Learned estimates of DFT results:

With ML-r²SCAN+U, we obtain for LaV2O4 [C2/c] an electron effective mass m* of 6.4 m_e.
Calculations on cubic Ba$_2$GaVO$_6$ [Fm$\bar{3}$m] with ML-r2SCAN meta-GGA yield an electron effective mass m* of 2.11 m_e.
Calculations on orthorhombic NbMoBr$_6$Cl$_2$ [Fmmm] with ML-r²SCAN+rVV10 yield an electron effective mass m* of 3.0 m_e.
Calculations on orthorhombic CoCr$_2$SeS$_3$ [Imm2] with ML-r2SCAN meta-GGA yield an electron effective mass m* of 2.59 m_e.
With ML-r²SCAN+rVV10, we obtain for monoclinic MoTcBr$_7$ [C2/m] an electron effective mass m* of 4.4 m_e.
With ML-r²SCAN+rVV10, we obtain for monoclinic RbMg$_2$V$_2$PSe$_7$ [P2$_1$/m] an electron effective mass m* of 4.5 m_e.
Calculations on orthorhombic K$_3$H$_2$I [Immm] with ML-r2SCAN meta-GGA yield an electron effective mass m* of 0.69 m_e.
Calculations on trigonal barium hydrosulfide [P$\bar{3}$m1] with ML-r²SCAN+rVV10 yield an electron effective mass m* of 0.63 m_e.